Rough figures, taken from calculations and perturbed at random.

The approximate r²SCAN+rVV10 with HSE06 band edges prediction for the conduction-band offset (BAs minus K2PtCl6) of cubic K2PtCl6(111) covered by cubic BAs(111)B is 0.98 eV.
The value we adopt for the approximate r²SCAN+rVV10 with HSE06 band edges valence-band offset (YVO4 minus La2O3) of trigonal La2O3(0001) covered by tetragonal YVO4(110) is about -1.6 eV.
Using approximate r²SCAN+rVV10, we find that the rigid work of separation for GaTe monolayer on a Sc(10-10) electrode (remark: the sheet didn't stay whole) is 4.7 J/m2.
Approximate HSE06 | Li on Ga's site next to Zn on Ga's site in β-Ga2O3 (C2/m) (remark: the host may rearrange around Li_Ga–Zn_Ga(+1)) | pair binding energy (Li_Ga⁺¹ + Zn_Ga⁰ → (Li_Ga–Zn_Ga)⁺¹, positive means attraction) | about 1.11 eV
Property: migration barrier ΔEm in all three dimensions (upper limit); system: Se migration by the vacancy mechanism in SiC (P63mc, 4H, on Si's site, paired with a vacancy of Si, charge -2); approximate r2SCAN value: 6.05 eV.
Property: pair binding energy (neutral defects, positive means attraction); system: a complex of substitutional Si on the Ga site and substitutional Si on the Ga site (SiGa–SiGa) in indium gallium zinc oxide InGaZnO4 (P2/m, ordered alloy structure); approximate HSE06 value: about 0.21 eV.
What does approximate r2SCAN give for the migration barrier ΔEm in all three dimensions (upper limit) of diffusion of interstitial Mo in tungsten selenide WSe2 (P6_3/mmc, bulk 2H, doubly positive, unpaired electrons: 4) (remark: r2SCAN's barrier changed by -0.13 eV from the smaller supercell to the larger, so it may not be converged in the cell's size)? 3.5 eV.
The approximate r2SCAN prediction for the metastable (+2/+1) thermodynamic transition level above the valence band edge of a complex of substitutional In on the Zn site and a vacancy on the Se sublattice (InZn–VSe) in cubic ZnSe is about -0.09 eV.
In this work, the φBp for HfSe2 monolayer on a HfSiS electrode (remark: this method failed a lab check: a barrier's change between two contacts, against spectra) at the approximate r²SCAN+rVV10 with HSE06 band edges level is about 0.84 eV.
Using approximate r²SCAN+rVV10 with HSE06 band edges, we find that the conduction-band offset (PtSe2 minus WTeS) for 1L-PtSe2/1L-WTeS is about 0.2 eV.
In this work, the mean segregation energy ΔE_seg per point defect for a Σ3(111) grain boundary in W with S for its tight atom at the approximate r2SCAN level is about -3.2 eV.
